Machine-learning estimates, not calculations

1. P6₃/mmc Ta₂AlC(0001) grown on I4/mmm Sr₂ZnN₂(110): ML-predicted r2SCAN+rVV10 (remark: this method failed a lab check: work of separation) work of separation W_sep 3.7 J/m^2
2. Pm3̄n V₃Sb(100) grown on P4₂/mnm MnF₂(100): ML-predicted r2SCAN+rVV10 (remark: this method failed a lab check: work of separation) work of separation W_sep 1.8 J/m^2
3. P6/mmm YB₂(101̄1) grown on Fm3̄m DyH₂(111): ML-predicted r2SCAN+rVV10 work of separation W_sep 1.8 J/m^2
4. Zn(0001) on W-ended W2B(001) (CuAl2 structure): ML-predicted r2SCAN+rVV10 (remark: this method has passed no lab check, and failed one on pairs that react) work of separation W_sep 3.5 J/m^2
5. Immm Li₂PdO₂(001) grown on Cmcm Sr₃Sn₂O₇(100): ML-predicted r2SCAN+rVV10 work of separation W_sep 0.9 J/m^2
6. Pm3̄m TiIr₃(111) grown on P6₃/mmc Zn(0001): ML-predicted r2SCAN+rVV10 work of separation W_sep 3.3 J/m^2
7. Cc Cu₂SiSe₃(010) grown on Cmcm La₃TaO₇(001): ML-predicted r2SCAN+rVV10 work of separation W_sep 1.4 J/m^2
8. Cmce Ga(111) grown on Cmcm CrB(010): ML-predicted r2SCAN+rVV10 work of separation W_sep 4 J/m^2